Surrogate-model predictions

crystal & symmetry & case & theory & remark & result \\
\hline
4H-SiC & - & Br on C's site next to interstitial F & ML-predicted HSE06 & - & binding energy (attraction positive) for Br_C(+2) + F_i(-1) → Br_C–F_i(+1) 1.53 eV \\
HfO2 & - & As in interstitial configuration, q = +3, polar orthorhombic & estimated r2SCAN & - & migration barrier 1.87 eV \\
α-Al2O3 & - & W on Al's site next to a vacancy of Al & ML-estimated HSE06 & - & binding energy for W_Al(+2) + v_Al(-3) → W_Al–v_Al(-1) 2.99 eV \\
baddeleyite (ZrO2) & - & carbon at an oxygen site beside arsenic on the zirconium site & estimated HSE06 & shallow levels aren't counted & ε(+5/+3) − E_V 2.27 eV \\
bixbyite In2O3 & Ia-3 & nearest-neighbour configuration of O at an interstitial site and the Cd-on-In substitution & ML-predicted HSE06 & - & binding energy of the neutral pair 1.15 eV \\
wurtzite GaN & - & interstitial N in the first coordination shell of Nb on the Ga sublattice & ML-HSE06 & shallow levels aren't counted & transition level below conduction band (+1/0) 0.68 eV \\